Estimates, from a fitted model

Columns: ML-estimated energy gap [electron volts]; ML-estimated volume per atom [Å³]; ML-estimated linear thermal expansivity [10⁻⁶ K⁻¹]; ML-estimated Debye temperature [K]
Ag<sub>0.75</sub>Cu<sub>2.25</sub>PS<sub>4</sub> is 2.42, 18.5, 10, 300
BiSbYS<sub>4</sub>F is 1.42, 22, 15, 240
NaZr1.28W0.72O6 (space group Fd-3m) is 3.64, 12.4, 11, 440
copper lithium titanium oxide (Cu<sub>3</sub>LiTi<sub>2</sub>O<sub>6</sub>) is 2.28, 11.4, 10, 450
lutetium neodymium vanadium oxide (Lu<sub>0.22</sub>Nd<sub>0.78</sub>VO<sub>4</sub>) is 3.56, 14.1, 4.6, 400
zinc magnesium gallium oxide (Zn<sub>0.79</sub>Mg<sub>0.21</sub>Ga<sub>2</sub>O<sub>4</sub>) is 4.59, 10.5, 7.3, 540
InSb0.99P0.01 is 0.17, 34, 5.0, 210
copper thallium iron sulfide (Cu<sub>0.95</sub>Tl<sub>0.05</sub>Fe<sub>2</sub>S<sub>3</sub>) is 0.58, 19.0, 10, 280
CsCdBr2.94Cl0.06 is 4.06, 34, 29, 140
S4I2Zr0.75O14.25 is 3.22, 16.2, 20, 250
orthorhombic BaEr<sub>0.99</sub>Sc<sub>0.01</sub>AgSe<sub>3</sub> (space group No. 63) is 2.11, 26, 15, 210
Bi2As2Te3S3 is 0.53, 27, 16, 180
lithium scandium sulfide (LiSc<sub>2</sub>S<sub>4</sub>) is 1.99, 20.0, 13, 370
TlP<sub>4</sub>F<sub>13</sub> is 6.76, 16.9, 32, 180
SnCu<sub>2</sub>SiSe<sub>4</sub> is 1.62, 23, 10, 230
GdWS<sub>4</sub>Cl is 2.00, 24, 15, 210
monoclinic Cs<sub>5</sub>Na<sub>6</sub>(BO<sub>2</sub>)<sub>11</sub> (space group No. 5) is 5.58, 14.2, 23, 300
K2Rb3HoCoS5 is 2.10, 29, 23, 210
K<sub>2</sub>PtBr<sub>0.3</sub>I<sub>5.7</sub> is 1.33, 38, 41, 120
Ge<sub>0.2</sub>Te<sub>0.14</sub>Pb<sub>0.8</sub>Se<sub>0.86</sub> is 0.36, 29, 18, 170
Cd<sub>0.69</sub>Zn<sub>0.31</sub>SiAs<sub>2</sub> is 1.66, 23, 6.1, 290
RbGeF<sub>2.5</sub>Br<sub>0.5</sub> is 4.40, 22, 33, 170
Tb10Hg4P2I3Br16 is 1.77, 31, 22, 140
sodium palladium sulfide (Na<sub>2</sub>PdS<sub>2</sub>) is 1.45, 20, 27, 270
CaTe<sub>0.92</sub>Zr<sub>0.08</sub>O<sub>3</sub> is 4.02, 16.5, 13, 310
iron nickel chloride (Fe<sub>0.4</sub>Ni<sub>0.6</sub>Cl<sub>2</sub>) is 3.15, 21, 19, 220
Li<sub>2</sub>Mn<sub>2</sub>CdSnS<sub>8</sub> is 1.41, 20, 14, 290
Ba<sub>7</sub>V<sub>4</sub>In<sub>2</sub>GeS<sub>22</sub> is 1.33, 25, 16, 240
copper rhodium aluminum selenide (CuRh<sub>0.8</sub>Al<sub>0.2</sub>Se<sub>2</sub>) is 0.61, 18.8, 9, 220
KAg<sub>3</sub>C<sub>4</sub>O<sub>4</sub> is 2.81, 14.5, 23, 250
barium mercury selenide (BaHg<sub>3</sub>Se<sub>4</sub>) is 1.45, 29, 15, 150
BeSnP2 is 1.63, 19.7, 5.5, 440